Values estimated by a neural network for materials that may not exist:

When CsAl4As3Se2 (P-4m2) is calculated with ML-DFT (r2SCAN), the electronic contribution to the dielectric constant from r2SCAN is 6.3.
We ran ML-DFT (r2SCAN) on SrLiP (P63/mmc) and found that its ε∞ is 6.9.
When U2V2O11 (C2/m) is calculated with ML-r2SCAN+U, the ε∞ is 3.9.
When HgCsBr3 (P3_121) is calculated with ML-hybrid DFT (HSE06), the ε∞ is 3.7.